Provenance: each value below was estimated by a machine-learned model emulating the named method, and none was calculated or measured. Some random noise has been added.

The ML-estimated HSE06 functional places the defect-pair binding energy (all species neutral, positive for attraction) for the first-neighbour pair formed by one Ba atom in place of a host N atom and substitutional Mg on the N site in Si2N2O at about 1.6 eV.
In the ML-estimated HSE06 description of the Li_i defect and an interstitial S atom in adjacent positions in the Hf0.5Zr0.5O2 in hafnia's polar orthorhombic form, with Hf and Zr in alternate (001) planes lattice, the neutral-pair binding energy (positive when the pair is more stable than its separate neutral parts) is 3.2 eV.
In this work, the complex binding energy (sum of the two neutral formation energies minus that of the neutral pair) for α-Al2O3 with substitutional Pd on the Al site sitting right next to a single P atom replacing O at the ML-estimated HSE06 level is 2.3 eV.
If you need the neutral-pair binding energy for SiC (F-43m) containing the P-on-C substitution and a single S interstitial as nearest neighbours, ML-estimated HSE06 gives about 2.1 eV.
According to ML-estimated r2SCAN, the relaxed adhesion energy (work per area to split the interface, minimized over which surface keeps the impurity) for Mg(0001) deposited over 13.5 atoms/nm² of O on B-ended aluminium diboride-type ScB2(11-21) (remark: not checked against measurements) equals 2.50 J/m2.
